In place of calculations or measurements, all entries below give a machine-learned model's estimate of what the named method would yield. Some random noise has been added.

For the V/Si (110) heterointerface hosting one indium atom in place of a host Si atom (remark: an idealized interface), estimated r2SCAN gives the segregation energy (best interface site versus semiconductor bulk, negative values favour pile-up) as -1.1 eV.
Estimated HSE06 puts the Eb (neutral defects, > 0 is attractive) for a monovacancy adjacent to a Mo interstitial defect in diamond-cubic Ge (Fd-3m, No. 227) at 2.7 eV.
When substitutional gallium located at the Ge (111)/Zr (hcp) boundary (remark: an idealized interface) is treated with estimated r2SCAN, the best-site segregation energy (interface minus semiconductor interior) is -0.17 eV.
Estimated HSE06 puts the binding energy Eb for neutral pair from neutral constituents (positive if bound) for Na on the Ge site paired with a Nb interstitial defect (Na_Ge–Nb_i) in zinc-blende GeSi (F-43m, cubic, alloy with ordered site occupancy) at 2.5 eV.
Applied to the Pt (111)/α-cristobalite-type SiO<sub>2</sub> (101) interface after the addition of chromium impurities at 7.3e14 cm⁻² (remark: not checked against measurements), estimated r2SCAN gives the interfacial work of separation as about 0.4 J/m2.
Q: What is the estimated HSE06 interstitial detachment energy (cost of moving the added interstitial far from the cluster, all species neutral) for a single titanium interstitial trapped by the vacancy-centred In2V cluster in α-Ge? A: 2.5 eV.
Note on the V_W defect as a nearest neighbour of zirconium substituting for W in ML WS<sub>2</sub>: association energy (energy released on pairing, with all species neutral) with estimated HSE06 is 0.01 eV.
[estimated HSE06] The interstitial detachment energy (cost of moving the added interstitial far from the cluster, all species neutral) for the dopant-decorated vacancy Sb3V in silicon after capturing one carbon atom in an interstitial position is about 2.82 eV.
The estimated r2SCAN+rVV10 prediction for the relaxed film-substrate work of separation of an interface holding boron at a coverage of 0.88 ML between Pt (111) and Ta<sub>3</sub>N<sub>5</sub> (110) (remark: this method failed its lab check) is 2.4 J/m2.
